Learned estimates of DFT results for materials that may not exist:

| Formula | Space group | Functional | Mean acoustic wave velocity [km/s] |
|---|---|---|---|
| Pd6Nb2Al | Fmmm | ML-r2SCAN meta-GGA | 2.6 |
| Ca$_2$RhAl$_2$ | Immm | ML-r2SCAN meta-GGA | 3.2 |